Values estimated by a neural network for real and hypothetical materials (not first-principles results).

1. 1L InSe on a Ti(0001) electrode: ML-r²SCAN+rVV10 with HSE06 band edges (remark: this method failed a lab check) Schottky barrier Φ_n 0.99 eV
2. 1L MoS2 on a NbC(100) electrode: ML-r²SCAN+rVV10 with HSE06 band edges (remark: this method failed a lab check) Schottky barrier Φ_n 0.19 eV
3. 1L GeS on a Nb(110) electrode: ML-r²SCAN+rVV10 with HSE06 band edges (remark: this method failed a lab check) Schottky barrier Φ_n 1.14 eV
4. 1L WSi2N4 on a NbC(100) electrode: ML-r²SCAN+rVV10 with HSE06 band edges (remark: this method failed a lab check) Schottky barrier Φ_n 0.48 eV
5. 1L MoSe2 on a Sc(0001) electrode: ML-r²SCAN+rVV10 with HSE06 band edges (remark: this method failed a lab check) Schottky barrier Φ_n 0.71 eV
6. 1L PdSe2 on a Pt(111) electrode: ML-r²SCAN+rVV10 with HSE06 band edges (remark: this method failed a lab check) Schottky barrier Φ_n 1.05 eV
7. 1L PtSe2 on an AuIn2(111) electrode: ML-r²SCAN+rVV10 with HSE06 band edges (remark: this method failed a lab check) Schottky barrier Φ_n 0.75 eV
8. 1L PbI2 on a VTe2 electrode: ML-r²SCAN+rVV10 with HSE06 band edges (remark: this method failed a lab check) Schottky barrier Φ_n 0.61 eV
9. 1L GaS on a Ta(110) electrode: ML-r²SCAN+rVV10 with HSE06 band edges (remark: this method failed a lab check) Schottky barrier Φ_n 1.61 eV
10. 1L HfSe2 on a Re(0001) electrode: ML-r²SCAN+rVV10 with HSE06 band edges (remark: this method failed a lab check) Schottky barrier Φ_n 0.21 eV
11. 1L HfSe2 on a NiSi2(111) electrode: ML-r²SCAN+rVV10 with HSE06 band edges (remark: this method failed a lab check) Schottky barrier Φ_n 0.28 eV
12. 1L WSi2N4 on a CoSi2(110) electrode: ML-r²SCAN+rVV10 with HSE06 band edges (remark: this method failed a lab check) Schottky barrier Φ_n 1.78 eV